Estimates, from a fitted model

For each compound: ML-estimated modulus of compression [GPa]; ML-estimated Knoop hardness [GPa]
PtPd2 | 230 0.78
YGe2Ni | 110 3.8
Mg3Si6C6N14 | 100 10
GaSi2BH10 | 10 1.6
Al0.2Fe0.8O3 | 24 3.5
AsMo | 180 6.8
Ti0.85V0.15B2 (P6/mmm, No. 191) | 250 27
Ni6TmGe6 | 150 6.7
SeCSn | 28 2.1
TbBiO3 | 90 5.3
Mn2ErSb2 | 49 2.7
As7Ce3Co2 | 90 5.3
Sc5O6 (C2/m) | 170 10
BiSr | 33 1.1
cesium magnesium fluoride | 44 2.1
Ca2O | 41 2.3